Surrogate-model predictions

{"compound": "tetragonal FePd(001)/tetragonal Ba2CaWO6(001) junction", "method": "ML-r²SCAN+rVV10", "remark": "this method failed a lab check: work of separation", "interface separation energy [J/m2]": 2.57}
{"compound": "orthorhombic BaBr2(100)/rhombohedral Bi2Se3(0001) junction", "method": "ML-r²SCAN+rVV10", "interface separation energy [J/m2]": 0.2}
{"compound": "tetragonal CuAl2(211)/L21 Co2MnSn(100) junction", "method": "ML-r²SCAN+rVV10", "interface separation energy [J/m2]": 4.04}
{"compound": "I4/mmm WSi2(001) on Fm-3m Co2MnGa(100)", "method": "ML-r²SCAN+rVV10", "interface separation energy [J/m2]": 4.62}
{"compound": "tetragonal Ir3Si(101)/monoclinic NbAs2(10-1) junction", "method": "ML-r²SCAN+rVV10", "interface separation energy [J/m2]": 2.62}
{"compound": "α-Ta(100)/tetragonal MnF2(100) junction", "method": "ML-r²SCAN+rVV10", "remark": "this method failed a lab check: work of separation", "interface separation energy [J/m2]": 2.16}
{"compound": "fcc Cu(110)/tetragonal MgH2(110) junction", "method": "ML-r²SCAN+rVV10", "remark": "this method failed a lab check: work of separation", "interface separation energy [J/m2]": 1.48}
{"compound": "tetragonal Sn(110)/Td-WTe2(001) junction", "method": "ML-r²SCAN+rVV10", "interface separation energy [J/m2]": 0.39}
{"compound": "NaCl-type ThSe(100)/monoclinic MoO2(010) junction", "method": "ML-r²SCAN+rVV10", "interface separation energy [J/m2]": 2.33}
{"compound": "cubic Mo3Ga(110)/cubic CsPbBr3(110) junction", "method": "ML-r²SCAN+rVV10", "remark": "this method failed a lab check: work of separation", "interface separation energy [J/m2]": 1.43}
{"compound": "monoclinic AlNbO4(110)/trigonal Te(10-10) junction", "method": "ML-r²SCAN+rVV10", "interface separation energy [J/m2]": 0.35}
{"compound": "rhombohedral Bi2Te3(0001)/cubic GaSb(111)B junction", "method": "ML-r²SCAN+rVV10", "interface separation energy [J/m2]": 0.37}
{"compound": "I41/amd Sn(110) on P-3m1 SrZn2P2(0001)", "method": "ML-r²SCAN+rVV10", "remark": "this method failed a lab check: work of separation", "interface separation energy [J/m2]": 0.7}
{"compound": "Fddd TiSi2(001) on P-31m Ta2N(10-10)", "method": "ML-r²SCAN+rVV10", "interface separation energy [J/m2]": 3.78}
{"compound": "fluorite-type DyH2(111)/cubic ScPdSb(110) junction", "method": "ML-r²SCAN+rVV10", "remark": "this method failed a lab check: work of separation", "interface separation energy [J/m2]": 1.74}
{"compound": "Cmcm HfGe2(010) on Fm-3m ScB12(100)", "method": "ML-r²SCAN+rVV10", "interface separation energy [J/m2]": 3.33}